MgSO4 [F-43m], (100) surface, from the bulk band edges by ML-hybrid DFT (HSE06) → ionization potential (IP) 9.37 eV
RbHAu₂O₄ [P2₁/c], (1 0 1̄) surface plane, from the bulk band edges by ML-hybrid DFT (HSE06) → ionization potential (IP) 6.08 eV